Estimated by a model fitted to DFT

hexagonal beryllium (10-11) with a monoclinic Nb<sub>6</sub>C<sub>5</sub> (11-1) overlayer; estimated r²SCAN+rVV10; work of separation W<sub>sep</sub>: 3.2 J/m2
zirconium (0001) bonded to Ta-ended tungsten carbide-structured tantalum nitride (10−11); estimated r²SCAN+rVV10 (remark: this method has passed no lab check, and failed one on pairs that react); work of separation W<sub>sep</sub>: 4.3 J/m2
F-43m BeTe(111)B on Fm-3m SrF2(111); estimated r²SCAN+rVV10; work of separation W<sub>sep</sub>: 0.7 J/m2
hexagonal CaAgAs (0001) with a rhombohedral HgIn (10-14) overlayer; estimated r²SCAN+rVV10 (remark: this method failed a lab check: work of separation); work of separation W<sub>sep</sub>: 1.2 J/m2
cubic calcium (111) with a face-centered cubic silver (111) overlayer; estimated r²SCAN+rVV10; work of separation W<sub>sep</sub>: 1.9 J/m2
orthorhombic hafnium monosilicide (210) with a CsCl-type TbZn (110) overlayer; estimated r²SCAN+rVV10; work of separation W<sub>sep</sub>: 2.4 J/m2
rhombohedral Ca<sub>2</sub>AsI (10-14) with a cubic thorium mononitride (111) overlayer; estimated r²SCAN+rVV10 (remark: this method failed a lab check: work of separation); work of separation W<sub>sep</sub>: 1 J/m2
Pnma Sb2S3(100) on Pna21 ZnGeN2(010); estimated r²SCAN+rVV10; work of separation W<sub>sep</sub>: 0.6 J/m2
CuAu (101) bonded to tungsten monoboride (110); estimated r²SCAN+rVV10 (remark: this method has passed no lab check, and failed one on pairs that react); work of separation W<sub>sep</sub>: 2.7 J/m2
monoclinic gadolinium niobate (010) with a monoclinic Mg<sub>3</sub>P<sub>2</sub>O<sub>8</sub> (011) overlayer; estimated r²SCAN+rVV10; work of separation W<sub>sep</sub>: 0.8 J/m2
PbFCl-type NdSF (001) with an orthorhombic hafnium disilicide (010) overlayer; estimated r²SCAN+rVV10 (remark: this method failed a lab check: work of separation); work of separation W<sub>sep</sub>: 1.8 J/m2
hexagonal strontium (0001) with a hexagonal nickel arsenide (10-10) overlayer; estimated r²SCAN+rVV10; work of separation W<sub>sep</sub>: 2.2 J/m2
A15 Nb<sub>3</sub>Au (111) with an orthorhombic V<sub>2</sub>B<sub>3</sub> (010) overlayer; estimated r²SCAN+rVV10; work of separation W<sub>sep</sub>: 4.8 J/m2
anti-Ruddlesden–Popper Ca<sub>4</sub>Bi<sub>2</sub>O (001) with a cubic Ca<sub>3</sub>SnO (100) overlayer; estimated r²SCAN+rVV10; work of separation W<sub>sep</sub>: 0.9 J/m2
Fm-3m Pd(100) on Fm-3m PtIn2(111); estimated r²SCAN+rVV10; work of separation W<sub>sep</sub>: 2.7 J/m2
tetragonal Cs<sub>2</sub>HgO<sub>2</sub> (001) with a rock-salt magnesium oxide (100) overlayer; estimated r²SCAN+rVV10; work of separation W<sub>sep</sub>: 0.3 J/m2